| Compound | Space group | Case | Theory | Remark | (-/0) defect level above the top of the valence band [eV] |
|---|---|---|---|---|---|
| Cu2MgSnS4 | I-42m | N_S | ML-DD-RSH-CAM | further charges may be stable | 1.52 |
| Tb2Ti2O5S2 | I4/mmm | Mg_Tb | ML-r²SCAN with HSE06 band edges | further charges may be stable; 4f levels left out | 0.08 |
| hexagonal Nd2O3 | - | Sc_Nd | ML-r²SCAN with HSE06 band edges | further charges may be stable; 4f levels left out | 5.16 |
| SnS2 | R-3m | Al on Sn's site | ML-DFT-HSE06 | further charges may be stable | 0.61 |
| B2O3 | C2 | B_O | ML-r²SCAN with HSE06 band edges | further charges may be stable | 4.79 |
| Ag2ZrTe2Se | C2/m | F_Se | ML-DFT-HSE06 | further charges may be stable | 0.95 |
| HgIn4P4S | R3m | N_P | ML-r²SCAN+rVV10 with HSE06 band edges | further charges may be stable | 1.30 |
| GeS2 | P2_1/c | Al_Ge | ML-DFT-HSE06 | further charges may be stable | 0.71 |
| Zn8TeSe7 | F-43m | In_Zn | ML-r²SCAN with HSE06 band edges | further charges may be stable | 2.24 |
| Cs2TeS2 | R3m | Nd on Te's site | ML-r²SCAN+rVV10 with HSE06 band edges | further charges may be stable; 4f levels left out | 1.35 |
| InAsO4 | Pnma | B_As | ML-r²SCAN with HSE06 band edges | further charges may be stable | 1.83 |
| Cd2Si2AsP3 | C2 | Te_Si | ML-r²SCAN with HSE06 band edges | further charges may be stable | 1.85 |
| YOF | R-3m | F vacancy | ML-r²SCAN with HSE06 band edges | further charges may be stable | 5.73 |
| BeGeAs2 | I-42d | As_Ge | ML-r²SCAN with HSE06 band edges | further charges may be stable | 1.20 |
| Sc2O3 | Ia-3 | Sc_i | ML-DFT-HSE06 | further charges may be stable | 5.41 |
| CdHf2F10 | C2/c | Vac_F | ML-r²SCAN with HSE06 band edges | further charges may be stable | 6.87 |
| ZnGa4As4S | R3m | H_As | ML-DFT-HSE06 | further charges may be stable | 0.94 |
| AuAsF6 | F-43m | Vac_F | ML-r²SCAN with HSE06 band edges | further charges may be stable | 1.82 |
| Ba2GaGeN | P2_1/m | Ra_Ba | ML-r²SCAN+rVV10 with HSE06 band edges | further charges may be stable | 0.67 |
| PbSe | Pnma | Li_Pb | ML-DD-RSH-CAM | further charges may be stable | 0.00 |
| Li2NiTeC2O9 | P-4 | H_i | ML-DFT-HSE06 | further charges may be stable | 3.15 |
| LaScF6 | Fm-3m | Co on Sc's site | ML-DFT-HSE06 | further charges may be stable | 3.79 |
| Mg3SeS2 | Immm | N_Se | ML-r²SCAN with HSE06 band edges | further charges may be stable | 0.49 |
| BeO | P63mc | Li on Be's site | ML-r²SCAN with HSE06 band edges | further charges may be stable | 1.78 |
| BaO | Fm-3m | Cu on Ba's site | ML-DFT-HSE06 | further charges may be stable | 1.53 |
| WMo3S8 | P-6m2 | Vac_Mo | ML-r²SCAN+rVV10 with HSE06 band edges | further charges may be stable | 0.41 |
| Cs4KNaSc2As4 | Ibam | Vac_As | ML-DFT-HSE06 | further charges may be stable | 2.01 |
| SiC | F-43m | O on C's site | ML-r²SCAN with HSE06 band edges | further charges may be stable | 2.67 |
| MgTa2O6 | Pmn2_1 | O_i | ML-DFT-HSE06 | further charges may be stable | 2.52 |
| MgSn2O5 | Cc | Ge_Sn | ML-DFT-HSE06 | further charges may be stable | 4.13 |
| MnCr2HfS6 | R3 | Vac_Cr | ML-r²SCAN+rVV10 with HSE06 band edges | further charges may be stable | 0.47 |